Estimated by a model fitted to DFT

ML-estimated HSE06 gives the complex formed by the carbon interstitial and a substitutional boron impurity at the gallium site (C_i–B_Ga) in wurtzite GaN (P6_3mc) a pair binding energy (B_Ga^{×} + C_i′ ⇌ (B_Ga-C_i)′, > 0 is attractive) of 1.58 eV.
surrogate HSE06 predicts that the complex formed by a substitutional zirconium impurity at the silicon site and a substitutional strontium impurity at the silicon site (ZrSi–SrSi) in beta-Si3N4 has a pair binding energy (Sr_Si^{•} + Zr_Si^{×} ⇌ (Sr_Si-Zr_Si)^{•}, > 0 is attractive) of 0.49 eV.
surrogate HSE06 gives N on O's site next to interstitial K in monoclinic HfO2 (P21/c) a pair binding energy (N_O^{•} + K_i^{•} ⇌ (N_O-K_i)^{••}, > 0 is attractive) of 0.07 eV.
estimated HSE06 predicts that the complex formed by a substitutional strontium impurity at the aluminum site and a substitutional niobium impurity at the aluminum site (SrAl–NbAl) in alpha-Al2O3 (R-3c) has a pair binding energy (Nb_Al^{••} + Sr_Al′ ⇌ (Nb_Al-Sr_Al)^{•}, > 0 is attractive) of 1.23 eV.
ML-HSE06 predicts that the complex formed by the fluorine interstitial and a substitutional hafnium impurity at the scandium site (F_i–Hf_Sc) in cubic Sc2O3 has a pair binding energy (Fermi level at the conduction band minimum, > 0 is attractive) of 0.12 eV.
ML-estimated HSE06 gives interstitial F next to interstitial Mn in diamond cubic Si (Fd-3m) a pair binding energy (F_i^{•} + Mn_i^{×} ⇌ (F_i-Mn_i)^{•}, > 0 is attractive) of 1.26 eV.
surrogate HSE06 gives the complex formed by a substitutional zinc impurity at the calcium site and a substitutional carbon impurity at the calcium site (ZnCa–CCa) in fluorite CaF2 a pair binding energy (Fermi level in the middle of the gap, > 0 is attractive) of 0.8 eV.
ML-predicted HSE06 predicts that S on N's site next to interstitial F in BN (F-43m) has a pair binding energy (neutral pair from neutral constituents, > 0 is attractive) of 5.55 eV.
ML-predicted HSE06 gives Ag on Al's site next to Se on N's site in wurtzite AlN (P63mc) a pair binding energy (Fermi level at the valence band maximum, > 0 is attractive) of 2.16 eV.
ML-predicted HSE06 gives the complex formed by a substitutional vanadium impurity at the silicon site and a substitutional scandium impurity at the carbon site in 4H-SiC a pair binding energy (Sc_C^{×} + vanadium_Si^{×} ⇌ (Sc_C-vanadium_Si)^{×}, > 0 is attractive) of 1.61 eV.
ML-estimated HSE06 gives the complex formed by a substitutional rhenium impurity at the copper site and a substitutional fluorine impurity at the oxygen site (ReCu–FO) in copper oxide (Cu2O) (Pn-3m) a pair binding energy (F_O′ + Re_Cu^{•} ⇌ (F_O-Re_Cu)^{×}, > 0 is attractive) of 0.95 eV.
ML-HSE06 predicts that the complex formed by a substitutional strontium impurity at the zinc site and a substitutional tin impurity at the zinc site (SrZn–SnZn) in zincite (ZnO) has a pair binding energy (Sn_Zn^{•} + Sr_Zn^{×} ⇌ (Sn_Zn-Sr_Zn)^{•}, > 0 is attractive) of -0.03 eV.
ML-estimated HSE06 gives the complex formed by the nitrogen interstitial and a substitutional gallium impurity at the lanthanum site (N_i–Ga_La) in hexagonal La2O3 (P-3m1) a pair binding energy (neutral pair from neutral constituents, > 0 is attractive) of 0.57 eV.
ML-predicted HSE06 gives the complex formed by the potassium interstitial and a substitutional phosphorus impurity at the silicon site (K_i–P_Si) in sinoite (Si2N2O) a pair binding energy (Fermi level at the valence band maximum, > 0 is attractive) of -0.71 eV.
ML-predicted HSE06 predicts that N on O's site next to interstitial F in β-Ga2O3 (C2/m) has a pair binding energy (neutral pair from neutral constituents, > 0 is attractive) of 1.33 eV.
estimated HSE06 gives the complex formed by a native sulfur interstitial and a substitutional lithium impurity at the tungsten site (S_i–Li_W) in tungstenite (WS2) (P6_3/mmc) a pair binding energy (Li_W′′′ + S_i^{×} ⇌ (Li_W-S_i)′′′, > 0 is attractive) of 0.7 eV.
ML-HSE06 predicts that the complex formed by a substitutional magnesium impurity at the gallium site and a substitutional iron impurity at the gallium site (MgGa–FeGa) in indium gallium zinc oxide (InGaZnO4) (P2/m) (an ordered alloy) has a pair binding energy (Fe_Ga^{×} + Mg_Ga^{×} ⇌ (Fe_Ga-Mg_Ga)^{×}, > 0 is attractive) of 0.47 eV.
ML-predicted HSE06 gives the complex formed by the manganese interstitial and palladium on a lattice site (Mn_i–Pd_Ge) in diamond-cubic Ge a pair binding energy (Fermi level in the middle of the gap, > 0 is attractive) of 1.35 eV.
ML-HSE06 gives the complex formed by the copper interstitial and a substitutional cadmium impurity at the indium site (Cu_i–Cd_In) in zincblende InP a pair binding energy (neutral pair from neutral constituents, > 0 is attractive) of 1.83 eV.
ML-estimated HSE06 gives Sc on Ga's site next to interstitial H in CuAu-I ordered InGaAs2 (P-4m2) (an ordered alloy) a pair binding energy (Sc_Ga^{×} + H_i^{•} ⇌ (Sc_Ga-H_i)^{•}, > 0 is attractive) of 0.2 eV.
ML-estimated HSE06 predicts that La on Zr's site next to S on O's site in monoclinic ZrO2 (P21/c) has a pair binding energy (La_Zr′ + S_O^{••••••} ⇌ (La_Zr-S_O)^{•••••}, > 0 is attractive) of 1.56 eV.
ML-predicted HSE06 predicts that Mo on In's site next to interstitial Li in bixbyite In2O3 (Ia-3) has a pair binding energy (neutral pair from neutral constituents, > 0 is attractive) of -0.32 eV.
ML-HSE06 gives the complex formed by the nitrogen interstitial and the manganese interstitial (N_i–Mn_i) in zircon-type HfSiO4 a pair binding energy (Fermi level in the middle of the gap, > 0 is attractive) of 1.92 eV.
ML-predicted HSE06 predicts that a complex of Mn incorporated on the Ce sublattice and an O-site vacancy in ceria (cerium(IV) oxide) (No. 225) has a pair binding energy (neutral pair from neutral constituents, > 0 is attractive) of 2.68 eV.
surrogate HSE06 gives the complex formed by a substitutional iron impurity at the titanium site and a substitutional carbon impurity at the oxygen site (FeTi–CO) in anatase (TiO2) a pair binding energy (C_O^{••••••} + Fe_Ti′ ⇌ (C_O-Fe_Ti)^{•••••}, > 0 is attractive) of 1.1 eV.
ML-HSE06 predicts that Ga on Hf's site next to S on O's site in HfZrO4 (Pc) (an ordered alloy) has a pair binding energy (Ga_Hf^{•} + S_O^{••••••} ⇌ (Ga_Hf-S_O)^{•••••••}, > 0 is attractive) of 3.01 eV.
surrogate HSE06 predicts that the complex formed by the hydrogen interstitial and the iron interstitial (H_i–Fe_i) in zincblende GaSb (F-43m) has a pair binding energy (Fe_i^{•} + H_i′ ⇌ (Fe_i-H_i)^{×}, > 0 is attractive) of 0.79 eV.
ML-estimated HSE06 gives the complex formed by a native gallium interstitial and a substitutional aluminum impurity at the gallium site (Ga_i–Al_Ga) in cubic GaAs a pair binding energy (neutral pair from neutral constituents, > 0 is attractive) of 0.18 eV.
ML-predicted HSE06 gives the complex formed by a zinc-site vacancy and a substitutional lanthanum impurity at the zinc site (VZn–LaZn) in zincblende ZnSe a pair binding energy (La_Zn^{•} + V_Zn′′ ⇌ (La_Zn-V_Zn)′, > 0 is attractive) of 1.04 eV.
ML-predicted HSE06 gives the complex formed by the chromium interstitial and a substitutional lithium impurity at the zinc site (Cr_i–Li_Zn) in zincblende ZnS a pair binding energy (Fermi level at the valence band maximum, > 0 is attractive) of 1.36 eV.
surrogate HSE06 gives Hf on Al's site next to P on O's site in rhombohedral LaAlO3 (R-3c) a pair binding energy (Hf_Al^{•} + P_O^{•••••••} ⇌ (Hf_Al-P_O)^{••••••••}, > 0 is attractive) of -1.01 eV.
estimated HSE06 gives the complex formed by a substitutional yttrium impurity at the germanium site and a substitutional sulfur impurity at the oxygen site (YGe–SO) in rutile GeO2 (P4_2/mnm) a pair binding energy (S_O^{×} + Y_Ge′ ⇌ (S_O-Y_Ge)′, > 0 is attractive) of -0.02 eV.